Neural-network predictions for materials that may not exist

Crystal; Space group; System; Theory; Remark; (+1/0) thermodynamic transition level above the valence band edge [eV]
barium calcium tungsten oxide (Ba2CaWO6); I4/m, #87; K-on-Ba substitution (KBa); ML-DD-RSH-CAM; further charges may be stable; 1.6
platinum sulfide (PtS2); R-3m, #166; Br-on-S substitution (BrS); ML-HSE06; further charges may be stable; 1.3
KNaGdNbO5; P4/nmm; Sm on Gd's site; ML-HSE06; "further charges may be stable; 4f levels left out"; 0.7
InSbS4; I-4, #82; Sb self-interstitial (Sb_{i}); ML-r²SCAN+rVV10 with HSE06 band edges; further charges may be stable; 1.6
potassium bismuth fluoride (KBiF4); P6_3/mmc, #194; Ba-on-K substitution (BaK); ML-HSE06; further charges may be stable; 4.6
Ba2GeW3S11; R32; S on Ba's site; ML-DD-RSH-CAM; further charges may be stable; 0.5
Ca2Pt3O8; R-3m; Cu on Ca's site; ML-r²SCAN with HSE06 band edges; further charges may be stable; 0.3
Bi2AsS2; C2/m, #12; F-on-S substitution (FS); ML-HSE06; further charges may be stable; 0.6
cerium copper oxide (CeCuO2); R-3m, #166; Cu self-interstitial (Cu_{i}); ML-DD-RSH-CAM; further charges may be stable; 2.8
AgZnPS4; Pna2_1, #33; N-on-S substitution (NS); ML-HSE06; further charges may be stable; 0.2
MgMoN2; P63/mmc; interstitial H; ML-DD-RSH-CAM; further charges may be stable; 1.0
magnesium vanadium oxide (MgV2O6); C2/m, #12; H in an interstitial position (H_{i}); ML-HSE06; further charges may be stable; 2.4
beryllium zinc phosphide (BeZn2P2); P1, #1; P vacancy defect (VP); ML-DD-RSH-CAM; further charges may be stable; 0.9
strontium indium tantalum oxide (Sr2InTaO6); C2/m, #12; Sm-on-Sr substitution (SmSr); ML-r²SCAN with HSE06 band edges; "further charges may be stable; 4f levels left out"; 5.1
CsOH·3H2O; P21/c; interstitial Cs; ML-HSE06; further charges may be stable; 6.6
La4N2Se3; C2/c, #15; Ta-on-La substitution (TaLa); ML-r²SCAN+rVV10 with HSE06 band edges; further charges may be stable; 2.2
BNbO4; I41/a; interstitial Nb; ML-DD-RSH-CAM; further charges may be stable; 4.3
W2SeS3; Pm; Se on W's site; ML-DD-RSH-CAM; further charges may be stable; 0.0
Zn4TeSe3; P-43m, #215; Y-on-Zn substitution (YZn); ML-r²SCAN+rVV10 with HSE06 band edges; further charges may be stable; 2.1
silver mercury aluminum sulfide (AgHg2AlS4); I-42m, #121; La-on-Hg substitution (LaHg); ML-HSE06; further charges may be stable; 1.6
zinc phosphide (ZnP2); P4_32_12, #96; O-on-P substitution (OP); ML-r²SCAN with HSE06 band edges; further charges may be stable; 1.1
Ba3LuB9O18; P63/m; Be on Ba's site; ML-HSE06; further charges may be stable; 1.0
As2O5; P41212; F on O's site; ML-HSE06; further charges may be stable; 3.4
In3SbS6; P2_1/m, #11; S antisite on the Sb site (SSb); ML-HSE06; further charges may be stable; 0.9
yttrium silver sulfide (YAgS2); Imma, #74; S vacancy defect (VS); ML-r²SCAN+rVV10 with HSE06 band edges; further charges may be stable; 1.1
BInSb2; I-42d, #122; In self-interstitial (In_{i}); ML-HSE06; further charges may be stable; 0.7
Sc2Si2O7; C2/m, #12; Cl-on-O substitution (ClO); ML-r²SCAN with HSE06 band edges; further charges may be stable; 5.4
Cd2GeSiP4; I-4, #82; Sm-on-Cd substitution (SmCd); ML-r²SCAN with HSE06 band edges; "further charges may be stable; 4f levels left out"; 1.8
barium magnesium silicide (BaMgSi); Pnma, #62; Al-on-Mg substitution (AlMg); ML-HSE06; further charges may be stable; 0.3
Cu2HgSiSe4; Pmn2_1, #31; Y-on-Hg substitution (YHg); ML-r²SCAN with HSE06 band edges; further charges may be stable; 1.0
magnesium boride (MgB7); Imma, #74; N-on-B substitution (NB); ML-r²SCAN with HSE06 band edges; further charges may be stable; 1.6
Cu2Al2Te3Se; C2; Co on Cu's site; ML-r²SCAN+rVV10 with HSE06 band edges; further charges may be stable; 0.6